Approximate values: calculated results with some random noise added.

For hexagonal Ti2AlC (0001) with a tetragonal TaP (103) overlayer, we find the approximate r2SCAN+rVV10 work of separation to be 4.5 J/m².
System: tetragonal BiOCl (001) with a hexagonal TaSi2 (10-10) overlayer (remark: this method failed a lab check: work of separation); functional: approximate r2SCAN+rVV10; work of separation: about 1.1 J/m².
Applied to monoclinic Ga2O3 (100) with a hexagonal LiPd (10-10) overlayer (remark: this method failed a lab check: work of separation), approximate r2SCAN+rVV10 gives the work of separation as about 1.08 J/m².
Modelling orthorhombic Sr3Sn2O7 (100) with a cubic VN (100) overlayer (remark: this method failed a lab check: work of separation) with approximate r2SCAN+rVV10, one finds that the work of separation is about 1.26 J/m².
Result for bcc Mo (110) with a L10 NbIr (110) overlayer, approximate r2SCAN+rVV10 level, work of separation: 5.38 J/m².
The approximate r2SCAN+rVV10 value of the work of separation for orthorhombic Ca2SiO4 (010) with a tetragonal CuAlS2 (101) overlayer is 2.0 J/m².
Question: For cubic CaSe (100) with a trigonal SrZn2As2 (10-11) overlayer, what is the work of separation in approximate r2SCAN+rVV10? Answer: 0.86 J/m².
In approximate r2SCAN+rVV10, the work of separation associated with tetragonal CuInSe2 (101) with an orthorhombic P (010) overlayer is about 0.36 J/m².
Here the work of separation for rhombohedral B13C2 (0001) with a hexagonal Hf3Al3C5 (0001) overlayer is given by approximate r2SCAN+rVV10 as about 3.2 J/m².
In this work, the work of separation for cubic ZnSe2 (100) with an AuCu3-type TmIn3 (100) overlayer (remark: this method failed a lab check: work of separation) at the approximate r2SCAN+rVV10 level is 1.9 J/m².
Modelling rhombohedral InF3 (10-14) with a pyrochlore Gd2Sn2O7 (110) overlayer with approximate r2SCAN+rVV10, one finds that the work of separation is about 1.34 J/m².
As for tetragonal CuInSe2 (101) with a β-Mg2Si (110) overlayer, the work of separation with approximate r2SCAN+rVV10 comes out at 1.45 J/m².
The approximate r2SCAN+rVV10 value of the work of separation for Mo2C (101) (ζ-Fe2N structure) with a La (001) overlayer (remark: this method failed its lab check) is 3.3 J/m².
Next is MgO (110) (rock salt structure) with a NiAl (110) overlayer (remark: this method failed a lab check: a work of adhesion's change between two substrates), where approximate r2SCAN+rVV10 puts the work of separation at about 2.18 J/m².
With exchange and correlation described by approximate r2SCAN+rVV10, the work of separation for cubic PbS (100) with a hexagonal Pt2B (0001) overlayer (remark: this method failed a lab check: work of separation) is 1.83 J/m².
In the approximate r2SCAN+rVV10 description of P63/mmc Ti2GaN(0001) on Cmcm CaPtO3(110) (remark: this method failed a lab check: work of separation), the work of separation is about 6.61 J/m².
Note on hexagonal NiSb (10-10) with a MAX-phase Ti2AlN (0001) overlayer: work of separation with approximate r2SCAN+rVV10 is 2.9 J/m².
